Rough figures, taken from calculations and perturbed at random.

Result for C migration by the vacancy mechanism in LiTaO3 (R3c, rhombohedral, on O's site, paired with a vacancy of O, charge 0) (remark: The lowest form's or the saddle's largest moves, in the smaller cell and then in HSE06, add up to over 0.8 Å, so HSE06's value is less sure), approximate hybrid DFT (HSE06) level, E_m in the (0 0 1) plane: 1.8 eV.
Within approximate r²SCAN (VASP, relaxed), the electron injection barrier shift for the phosphorus dopant replacing silicon at site 1 of atomic plane 4 (coordinated by 4 Si) at the interface between silicon and amorphous Zr0.50Si0.50, sample 3 comes to -0.88 eV.
According to approximate DFT (r2SCAN), the diffusion activation energy for the niobium–vacancy pair moving on the nickel sublattice in Ni equals about 2.43 eV.
Note on hexagonal Tc(10-11) deposited on cubic antiperovskite Sr3BiN(100) (remark: this method failed a lab check: a barrier's change between two metals on one substrate): electron injection barrier with approximate r²SCAN+rVV10 with HSE06 band edges is about 0.01 eV.
The approximate r²SCAN+rVV10 with HSE06 band edges number for the electron injection barrier of ML WSSe (S side down) on a Mg(0001) electrode (remark: this method failed a lab check: a barrier's change between two contacts, against spectra) is about 0.23 eV.
The short answer is that the approximate dielectric-dependent hybrid + SOC VBO (β-Al1.5In0.5O3 − β-Al0.75Ga1.25O3) for β-Al1.5In0.5O3/β-Al0.75Ga1.25O3 on β-Ga2O3(001) (remark: this method failed a lab check: barrier for holes) is about -0.3 eV.
For the Ga_Si-B_Si complex in Si, the approximate hybrid DFT (HSE06) binding energy for neutral defects (positive if bound) is -0.17 eV.
What does approximate DFT (r2SCAN) give for the highest solute-jump saddle-point energy E_sp of the cobalt–vacancy pair moving on the ruthenium sublattice in Ru? about 1.35 eV.
The entry for Cl on O's site next to Si on Zr's site in monoclinic ZrO2 (P21/c) (remark: some electrons of Si_Zr(-2) may be the host's own) records the approximate hybrid DFT (HSE06) binding energy for (Cl_O–Si_Zr)^- formed from Cl_O^+ + Si_Zr^2- (positive if bound) as about 1.5 eV.
In approximate DFT (r2SCAN), the segregation energy E_seg from the AlAs interior associated with tin substituted for aluminum or gallium at the interface between AlAs and the GaAs(001) substrate (areal density 1.56 × 10¹⁴ cm⁻²) is 0.0 eV.
